{"compound": "Ba2PdPtO6", "space_group": "P-3m1", "method": "ML-r²SCAN", "ion-clamped dielectric constant": 5.44}
{"compound": "(010) Eu2NiN surface", "space_group": "Cmcm", "method": "ML-r²SCAN", "N adsorption energy (r2SCAN) [eV]": -0.34}
{"compound": "Ca2InRuO6", "space_group": "P21/c", "method": "ML-r2SCAN and HSE06", "ion-clamped dielectric constant": 5.06}
{"compound": "(10-1) BaTaAgGe2C surface", "space_group": "P2", "method": "ML-RPBE", "ΔE_O (RPBE) [eV]": -0.77}
{"compound": "DyLu2IO2F4", "space_group": "R-3m", "method": "ML-r²SCAN", "remark": "4f levels left out", "predicted band gap [eV]": 2.78}
{"compound": "LiGeO2F", "space_group": "Pnma", "system": "point defect V(Li)", "method": "ML-r2SCAN with HSE06 band edges", "remark": "further charges may be stable", "(+/0) charge transition level above the VBM [eV]": 0.57}
{"compound": "Pd5SGa3", "space_group": "P63/mcm", "system": "(21-30) surface", "method": "ML-r²SCAN", "E_vac − E_F [eV]": 4.70}
{"compound": "a-(TeO2)0.919(Ta2O5)0.081", "method": "ML-r2SCAN+rVV10", "remark": "a learned potential made the glass", "Young modulus [GPa]": 51.8}
{"compound": "Ba2OS", "space_group": "Pmn21", "method": "ML-r²SCAN", "ion-clamped dielectric constant": 4.34}
{"compound": "AlGaAs (Al content 37.5%)/ZnSeTe (Te content 12.5%) heterostructure, pseudomorphic on GaAs(001)", "method": "ML-HSE06 with spin–orbit coupling", "remark": "this method failed a lab check", "E_v(Al0.375Ga0.625As) - E_v(ZnSe0.875Te0.125) [eV]": 0.48}
{"compound": "La3Nb2Zn3W", "space_group": "P-3m1", "method": "ML-HSE06", "predicted band gap [eV]": 0.00}
{"compound": "Na2CaSe2", "space_group": "Ibam", "method": "ML-r²SCAN", "hole effective mass m_h* [m_e]": 1.47}
{"compound": "Si16H17NO3Cu2", "space_group": "P-1", "method": "ML-r2SCAN+rVV10", "average electron effective mass [m_e]": 1.73}
{"compound": "TaRh3 on InGaP2(001)", "method": "ML-r²SCAN", "interfacial energy [J/m^2]": 0.14}
{"compound": "MgNiCo3O8", "space_group": "R3m", "method": "ML-r2SCAN+U", "remark": "without LO-TO splitting", "top zone-centre optical mode [cm-1]": 677}
{"compound": "FeNi–Al2O3 interface", "method": "ML-r²SCAN", "remark": "a learned potential made the glass; this method failed a lab check", "gate electrode EWF [eV]": 4.43}